Output of a DFT surrogate (not calculations).

We ran ML-r2SCAN+rVV10 on amorphous La–Si–B–O (13.1 at.% La, 12.4 at.% Si, 12 at.% B and 62.5 at.% O) (remark: a learned potential made the glass) and found that its mass density (ρ) is 4.05 g cm⁻³.
When TaAgMnAl (F-43m) is calculated with ML-DFT-r2SCAN, the modulus of rigidity (G) is 62 GPa.
We ran ML-r2SCAN with HSE06 band edges on Pd3B on H-terminated diamond(110) (remark: this method failed a lab check) and found that its Schottky barrier Φ_n is 4.87 eV.
We ran ML-r2SCAN with HSE06's shift on amorphous Hf–Sr–Zr–O (13.5 at.% Hf, 12.4 at.% Sr, 11.6 at.% Zr and 62.5 at.% O) (remark: a learned potential made the glass; this method failed a lab check) and found that its predicted Tauc gap is 5.37 eV.
We ran ML-DFT-HSE06 on the (10-13) surface of Ba5Sb4O15 (P-3m1) (from the bulk band edges) and found that its ionization energy is 6.02 eV.
When YZn(100) on ferroelectric orthorhombic hafnium oxide (100) is calculated with ML-r2SCAN+rVV10 (remark: this method failed a lab check), the W_sep is 2.30 J/m^2.
When amorphous Al51Hf35Zr14 oxynitride with 50% N is calculated with ML-DFT-r2SCAN (remark: a learned potential made the glass), the zero-frequency dielectric constant is 17.4.
When Ni2P on InP(110) is calculated with ML-DFT-r2SCAN, the interfacial energy is 0.90 J/m^2.
We ran ML-r2SCAN, from the Fermi surface on Cs2Li2As (P-3m1) and found that its average plasma frequency is 2.14 eV.
When the As(Sn) defect in stannic selenide (P-3m1) is calculated with ML-r2SCAN+rVV10 with HSE06 band edges (remark: further charges may be stable), the acceptor ionization energy (0/−1) is 0.85 eV.
We ran ML-r2SCAN with HSE06 band edges on the N(O) defect in Pb2(BO3)Br (P321) (at the chemical potential limit most favorable to the defect) (remark: further charges may be stable) and found that its formation energy with the Fermi level at midgap is 2.22 eV.
When AuZn(100)/potassium niobate (010) is calculated with ML-r2SCAN+rVV10 with HSE06 band edges (remark: this method failed a lab check), the Schottky barrier Φ_n is -0.17 eV.
We ran ML-DFT-r2SCAN on Lu5Si3 on Si(001), with segregated Bi and found that its interfacial energy is 0.98 J/m^2.
We ran ML-r2SCAN+rVV10 on Nd(NO3)3 (P2_1/c) and found that its valence-band hole effective mass is 15.0 m₀.
We ran ML-HSE06 + spin-orbit coupling on the junction between HgxCd1−xTe (x = 0.5) and Hg0.375Cd0.625Se0.5625Te0.4375, pseudomorphic on CdTe(001) (remark: this method failed a lab check) and found that its band offset VBM(Hg0.5Cd0.5Te) − VBM(Hg0.375Cd0.625Se0.5625Te0.4375) is 0.20 eV.
We ran ML-HSE06 + spin-orbit coupling on the junction between AlN1−xSbx (x = 0.25) and In0.125Al0.75Ga0.125As0.6875Sb0.3125, pseudomorphic on InAs(001) (remark: this method failed a lab check) and found that its band offset CBM(In0.125Al0.75Ga0.125As0.6875Sb0.3125) − CBM(AlN0.75Sb0.25) is 0.23 eV.